Surrogate-model predictions

When orthorhombic scandium(III) selenide (001) on orthorhombic palladium disulfide (001) is calculated with ML-estimated r2SCAN+rVV10, the work of separation is 0.4 J/m².
We ran ML-estimated r2SCAN+rVV10 on orthorhombic cobalt digermanide (111) on cubic aluminum(100) and found that its work of separation is 2.2 J/m².
When P63/mmc Cd(10-10) on Cmcm TaB(111) is calculated with ML-estimated r2SCAN+rVV10, the work of separation is 2.3 J/m².
When hexagonal vanadium phosphide (10-10) on hexagonal Pd2Ge(10-10) is calculated with ML-estimated r2SCAN+rVV10, the work of separation is 2.5 J/m².
We ran ML-estimated r2SCAN+rVV10 on F-43m NiMnSb(110) on Cmcm NbB(010) and found that its work of separation is 3.5 J/m².
When Al3Sc(111) on an Al-terminated titanium aluminum carbide 312 (0001) substrate is calculated with ML-estimated r2SCAN+rVV10 (remark: this method has passed no lab check, and failed one on pairs that react), the work of separation is 2.4 J/m².
When cubic MgAg(110) on hexagonal hafnium(10-10) is calculated with ML-estimated r2SCAN+rVV10, the work of separation is 2.5 J/m².
We ran ML-estimated r2SCAN+rVV10 on cubic ruthenium monosilicide (100) on tetragonal yttrium pyrogermanate (001) and found that its work of separation is 1.1 J/m².
When orthorhombic magnesium germanium nitride (010) on orthorhombic Gd3NbO7(010) is calculated with ML-estimated r2SCAN+rVV10, the work of separation is 1.3 J/m².
We ran ML-estimated r2SCAN+rVV10 on tetragonal NbRu(101) on hexagonal AuSn(10-10) and found that its work of separation is 2.7 J/m².
We ran ML-estimated r2SCAN+rVV10 on Pm-3m ScAl3(100) on P63/mcm Hf5Ge3(10-10) and found that its work of separation is 3.3 J/m².
We ran ML-estimated r2SCAN+rVV10 on orthorhombic Ag3Sn(001) on cubic rhodium(110) and found that its work of separation is 3.2 J/m².
We ran ML-estimated r2SCAN+rVV10 on monoclinic neodymium disulfide (010) on tetragonal rubidium tetrafluoroaluminate (001) and found that its work of separation is 0.3 J/m².
We ran ML-estimated r2SCAN+rVV10 on Fm-3m Rh(110) on Fm-3m LaTe(100) and found that its work of separation is 2.9 J/m².
When hexagonal titanium silicon carbide (0001) on cubic cobalt chromite (111) is calculated with ML-estimated r2SCAN+rVV10 (remark: this method failed a lab check: work of separation), the work of separation is 3.4 J/m².
We ran ML-estimated r2SCAN+rVV10 on CuPd(110) on a hafnium silicate (100) substrate (remark: this method failed a lab check: a work of adhesion's change between two substrates) and found that its work of separation is 1 J/m².